# ML estimates for materials that may not exist (not calculations)

At the ML-DFT-r2SCAN level, ZnLiAsSe4 (space group No. 82) shows a magnitude of the piezoelectric charge constant under hydrostatic pressure of 0.1 pC/N.
According to ML-DFT-r2SCAN, Bi2GeO5 (space group No. 189) has a magnitude of the piezoelectric charge constant under hydrostatic pressure of 9.3 pC/N.